Learned estimates of DFT results for possibly hypothetical materials (not first-principles results)

With ML-r2SCAN + SOC, we obtain for CsNaCdBr4 (Pnnm, No. 58) a spin splitting of the valence band of 0.00 meV.